| Formula | Symmetry | Theory | Hydrostatic pressure coefficient of the energy gap [meV/GPa] |
|---|---|---|---|
| CdInGaTeS3 | P1, no. 1 | ML-r²SCAN | 59 |
| Rb2SrSn6Br18 | R-3 | ML-r2SCAN+rVV10 | -84 |
| C14H8LiN5 | P321 | ML-r2SCAN+rVV10 | -128 |
| ZnGa2SiN4 | Pmn2_1, no. 31 | ML-r²SCAN | 41 |
| Ca2PaAgGe2N6 | C2/c | ML-r²SCAN | 2 |
| MgCdTe2 | Pmc21 | ML-r2SCAN+rVV10 | 86 |
| K2AsOF5 | Imm2, no. 44 | ML-r²SCAN | 54 |
| SnMgSe2 | R-3m, no. 166 | ML-r²SCAN | -34 |
| MgAlBS2O2 | P-1, no. 2 | ML-r²SCAN | 2 |
| K2CeSe3 | C2/m, no. 12 | ML-r2SCAN+rVV10 | 13 |
| Ba4CaTi5O15 | P-1, no. 2 | ML-r²SCAN | 8 |
| IrSi3P2 | P1, no. 1 | ML-r²SCAN | 11 |
| EuS2O6 | R3, no. 146 | ML-r2SCAN+rVV10 | -39 |
| Eu(NH3)2Br2 | C2/m, no. 12 | ML-r2SCAN+rVV10 | 51 |
| Gd4Zr3O12 | P-1 | ML-r²SCAN | 5 |
| Ag2SbAlO4 | I-4 | ML-r²SCAN | -10 |
| CaSi2Ge | Pmma, no. 51 | ML-r²SCAN | -32 |
| Sr4AlSbO8 | Cmmm, no. 65 | ML-r2SCAN+U | 52 |
| Sr5Mg2Ta7AlO26 | P2_1/c, no. 14 | ML-r²SCAN | 13 |
| LaTiFeO6 | P-31c, no. 163 | ML-r2SCAN+U | 16 |
| cesium nonachlorodithallate(III) (Cs3Tl2Cl9) | P6_3/mmc, no. 194 | ML-r2SCAN+U+rVV10 | -62 |
| YHfNbO6 | P2/c | ML-r²SCAN | 7 |
| Ca9Bi2Te6 | Cmc2_1, no. 36 | ML-r²SCAN | -80 |
| C14H12CdO8S | I-4, no. 82 | ML-r2SCAN+rVV10 | -65 |